Compound	Symmetry	System	Theory	Remark	Result
KInP2	No. 4	Ru replacing In	an ML model of the study of a defect (r²SCAN, against HSE06's band edges)	further charges may be stable	defect formation energy at mid-gap under the most favorable growth conditions 2.4 eV
ZrSnSe4	No. 119	vacant Se site, at the chemical potential limit most favorable to the defect	ML-r²SCAN+rVV10 with HSE06 band edges	further charges may be stable	formation energy with the Fermi level at midgap 0.9 eV
InFe3O6	No. 148	Co replacing In, at the chemical potential limit most favorable to the defect	ML-r²SCAN with HSE06 band edges	further charges may be stable	formation energy with the Fermi level at midgap 0.5 eV
Ba4Nb2O9	No. 176	Tm replacing Ba, at the chemical potential limit most favorable to the defect	ML-r²SCAN with HSE06 band edges	further charges may be stable	formation energy with the Fermi level at midgap 0.2 eV
MgBeGe2P4	No. 82	vacant Be site, at the chemical potential limit most favorable to the defect	ML-r²SCAN with HSE06 band edges	further charges may be stable	formation energy with the Fermi level at midgap 1.9 eV
brownmillerite Ba2In2O5	-	Cr replacing In, at the chemical potential limit most favorable to the defect	ML-r²SCAN with HSE06 band edges	further charges may be stable	formation energy with the Fermi level at midgap 0.1 eV
Bi7Ta3O18	No. 1	interstitial H	an ML model of the study of a defect (r²SCAN, against HSE06's band edges, with one trapped carrier's self-interaction removed)	further charges may be stable	defect formation energy at mid-gap under the most favorable growth conditions 0.3 eV
Ca4Ta2O9	No. 165	interstitial Hf	an ML model of the study of a defect (r²SCAN, against HSE06's band edges, with one trapped carrier's self-interaction removed)	further charges may be stable	defect formation energy at mid-gap under the most favorable growth conditions 0.5 eV
Ti2Rh2GaP	No. 122	C replacing P, at the chemical potential limit most favorable to the defect	ML-r²SCAN with HSE06 band edges	further charges may be stable	formation energy with the Fermi level at midgap 3.9 eV
BaIr4Se8	No. 12	Fe replacing Ir, at the chemical potential limit most favorable to the defect	ML-r²SCAN+rVV10 with HSE06 band edges	further charges may be stable	formation energy with the Fermi level at midgap 0.3 eV
Zn4TeS3	I-42m	Zn on Te's site, in the growth that favours it most	ML-r²SCAN+rVV10 with HSE06 band edges	further charges may be stable	formation energy with the Fermi level at midgap 2.6 eV
CuGa3Te2Se2	No. 115	antisite Ga on the Cu sublattice, at the chemical potential limit most favorable to the defect	ML-r²SCAN with HSE06 band edges	further charges may be stable	formation energy with the Fermi level at midgap 0.9 eV
SmSbO4	No. 14	interstitial H, at the chemical potential limit most favorable to the defect	ML-r²SCAN with HSE06 band edges	further charges may be stable	formation energy with the Fermi level at midgap 0.0 eV
LaScSe3	No. 12	antisite Se on the Sc sublattice, at the chemical potential limit most favorable to the defect	ML-r²SCAN+rVV10 with HSE06 band edges	further charges may be stable	formation energy with the Fermi level at midgap 1.6 eV
SrY2Te4	No. 10	P replacing Y, at the chemical potential limit most favorable to the defect	ML-r²SCAN with HSE06 band edges	further charges may be stable	formation energy with the Fermi level at midgap 2.0 eV
Sr2Al2O5	No. 46	Ag replacing Al	an ML model of the study of a defect (r²SCAN, against HSE06's band edges)	further charges may be stable	defect formation energy at mid-gap under the most favorable growth conditions 0.2 eV
MgCdGa4S8	P-4	S vacancy	an ML model of the study of a defect (r²SCAN, against HSE06's band edges)	further charges may be stable	defect formation energy at mid-gap under the most favorable growth conditions 1.6 eV
periclase (MgO)	-	Cu replacing Mg, at the chemical potential limit most favorable to the defect	ML-r²SCAN with HSE06 band edges	further charges may be stable	formation energy with the Fermi level at midgap 0.7 eV
Ba3ZnSnO6	No. 167	O self-interstitial, at the chemical potential limit most favorable to the defect	ML-r²SCAN with HSE06 band edges	further charges may be stable	formation energy with the Fermi level at midgap 1.8 eV
Fr6ScSb3	No. 11	vacant Sc site, at the chemical potential limit most favorable to the defect	ML-r²SCAN+rVV10 with HSE06 band edges	further charges may be stable	formation energy with the Fermi level at midgap 1.0 eV
Ba4Bi2O	No. 107	Mg replacing O, at the chemical potential limit most favorable to the defect	ML-r²SCAN+rVV10 with HSE06 band edges	further charges may be stable	formation energy with the Fermi level at midgap 2.0 eV
Ag2SnGeS4	No. 31	interstitial H, at the chemical potential limit most favorable to the defect	ML-r²SCAN with HSE06 band edges	further charges may be stable	formation energy with the Fermi level at midgap 1.4 eV
Sr3WO6	No. 14	La replacing Sr, at the chemical potential limit most favorable to the defect	ML-r²SCAN with HSE06 band edges	further charges may be stable	formation energy with the Fermi level at midgap -1.4 eV
Mg3V2O8	No. 64	Mn replacing vanadium	an ML model of the study of a defect (r²SCAN, against HSE06's band edges)	further charges may be stable	defect formation energy at mid-gap under the most favorable growth conditions 1.2 eV
ScAsSe3	No. 62	Se self-interstitial, at the chemical potential limit most favorable to the defect	ML-r²SCAN+rVV10 with HSE06 band edges	further charges may be stable	formation energy with the Fermi level at midgap 1.2 eV
Y3In5O12	No. 230	Y self-interstitial, at the chemical potential limit most favorable to the defect	ML-r²SCAN with HSE06 band edges	further charges may be stable	formation energy with the Fermi level at midgap 1.2 eV
K2PbSnBr2Cl4	No. 1	Se replacing Cl	an ML model of the study of a defect (r²SCAN+rVV10, against HSE06's band edges, with one trapped carrier's self-interaction removed)	further charges may be stable	defect formation energy at mid-gap under the most favorable growth conditions 0.1 eV
Ge(SO3)2	No. 14	O self-interstitial, at the chemical potential limit most favorable to the defect	ML-r²SCAN with HSE06 band edges	further charges may be stable	formation energy with the Fermi level at midgap 2.2 eV
MgSi2O5	No. 15	vacant Mg site, at the chemical potential limit most favorable to the defect	ML-r²SCAN with HSE06 band edges	further charges may be stable	formation energy with the Fermi level at midgap 0.3 eV
As9NpO25	No. 82	antisite As on the Np sublattice, at the chemical potential limit most favorable to the defect	ML-r²SCAN with HSE06 band edges	further charges may be stable	formation energy with the Fermi level at midgap 2.1 eV
Ag2MgGeSe3S	Cm	interstitial H	an ML model of the study of a defect (r²SCAN+rVV10, against HSE06's band edges)	further charges may be stable	defect formation energy at mid-gap under the most favorable growth conditions 1.4 eV
SiAg6Ge2Te6SeS2	No. 14	interstitial B	an ML model of the study of a defect (r²SCAN+rVV10, against HSE06's band edges)	further charges may be stable	defect formation energy at mid-gap under the most favorable growth conditions 2.6 eV